Estimated by a model fitted to DFT

P63/mmc Ti3Al(20-21) on Im-3m Nb(110) / ML-estimated r²SCAN+rVV10 / interface separation energy: 4 J/m²
V-terminated V3Si (001)–Al3Sc (111) interface / ML-estimated r²SCAN+rVV10 (remark: this method has passed no lab check, and failed one on pairs that react) / work of interfacial separation per unit area: 3.26 J/m²